compound & symmetry & system & method & remark & result \\
\hline
Fm-3m BaF2(110) on P-3m1 SrZn2As2(10-11) & - & - & ML-r²SCAN+rVV10 & this method failed a lab check & work of interfacial separation 0.55 J m-2 \\
hexagonal strontium nickelate & P6$_{3}$/mmc & migration of the O vacancy, ion charge: -2, path: the easiest & ML-r²SCAN+U on a learned potential's paths & - & migration energy ΔE$_{m}$ 1.39 eV \\
tetragonal Rh$_{5}$Zr$_{4}$Cu & P4/mmm & - & ML-DFT-r2SCAN & - & shear elastic modulus 33.4 GPa \\
cubic HoTl (110) contact on cubic CuI (110) & - & - & ML-r²SCAN+rVV10 with HSE06 band edges & this method failed a lab check; 4f levels left out & electron barrier height 1.21 eV \\
1L-PtS$_{2}$ in contact with CoSi$_{2}$ (111) & - & - & ML-r²SCAN+rVV10 with HSE06 band edges & this method failed a lab check & electron barrier height 1.02 eV \\
orthorhombic Rh$_{2}$TlO$_{6}$ & Cmmm & (010)-oriented surface & ML-DFT-r2SCAN & - & surface energy γ 0.60 J m-2 \\
rhombohedral InHf$_{2}$P & R3m & - & ML-DFT-r2SCAN & - & B$_{0}$ 117 GPa \\
trigonal ZnKAgF$_{6}$ & P$\bar{3}$1c & - & ML-DFT-HSE06 & - & estimated E$_{gap}$ 2.64 eV \\
film of Na (110) on SiO$_{2}$ (0001) (quartz type) & - & - & ML-r²SCAN+rVV10 & this method failed a lab check & work of separation (WoS) 0.19 J m-2 \\
tetragonal LaYSb & I4/mmm & - & ML-DFT-r2SCAN & - & B$_{0}$ 58 GPa \\
melt-quenched amorphous HfWO$_{x}$ (Hf:W = 65:35) & - & - & ML-r²SCAN+rVV10 & a learned potential made the glass & mass density 7.69 g/cm^3 \\
tetragonal LaGeAsIrPd & P4/nmm & - & ML-DFT-r2SCAN & - & intraband plasma frequency 3.93 eV \\
rhombohedral Ir$_{3}$Se$_{8}$ & R$\bar{3}$ & - & ML-DFT-r2SCAN & - & B$_{0}$ 102 GPa \\
ErW$_2$Re$_2$C$_4$ (01$\bar{1}$4) surface & P$\bar{3}$m1 & - & ML-DFT-r2SCAN & - & work function Φ 4.04 eV \\
amorphous Si52Sr48 oxynitride with 8% N & - & - & ML-DFT-r2SCAN & a learned potential made the glass & formation energy per atom -2.99 eV per atom \\
monoclinic OsCuThNa$_{2}$F$_{12}$ & P2$_{1}$ & - & ML-DFT-r2SCAN & - & effective mass of holes 25.3 m₀ \\